Estimates, from a fitted model

For each compound: ML-estimated energy gap [eV]; ML-estimated enthalpy of formation [eV atom⁻¹]; ML-estimated melting point [K]
Ta11(TlO6)5: 3.35 -2.74 1821
CaInGaSe4: 2.46 -1.12 1203
K3Ta2As0.95P0.05S11: 2.21 -0.92 956
PrBaCuTe3: 1.29 -1.44 1430
HgPbCO3F: 3.61 -1.43 806
KAlIn4S8: 2.51 -0.99 1208
La4Sc11S22: 1.90 -2.27 1788
BaLiGeAgSe4: 1.83 -1.05 1123
LiS2As0.02Sb0.98: 1.41 -0.75 896
S0.85Mo0.15O2: 2.81 -1.27 416
Na2P2S6: 2.83 -0.71 683
Sr2NdSBr5: 3.47 -2.37 1093
AgAl0.5Yb0.5Te2: 1.09 -0.70 1153
SrP2Se4: 2.10 -0.74 884
NiSe1.88: 0.18 -0.36 1076
Na2ZnSi2Se6: 2.96 -0.88 925
Na3WS4F: 3.08 -1.41 889
Mo0.08Ru0.92Te2: 0.32 -0.38 1559
LaCd2.88Zn0.12P3: 0.79 -0.63 1298
Cs0.83Fe1.72Se1.06Te0.94: 0.80 -0.65 1220
SrMnSeO: 2.30 -2.09 1647
Ga2PdF8: 3.66 -2.50 938
SmCs2Rb3As2S9: 2.58 -1.19 988
Ho0.2Sc0.8Cl3: 5.16 -2.44 923
Sr2Ca0.99Cd0.01WO6: 3.57 -3.03 2482
Sr3Bi(PSe4)3: 1.91 -0.88 1037
Ba3V0.8Ta1.2O8: 3.84 -3.22 2016
Ga6Te10Sn: 1.12 -0.47 996
Mn(BiO2)2: 2.16 -1.50 1243
Cs2HgSb4Se8: 1.49 -0.52 809
RbSmSiSe4: 2.60 -1.45 1258
Sn0.909Si0.101In0.01Ga0.01Te: 0.37 -0.28 876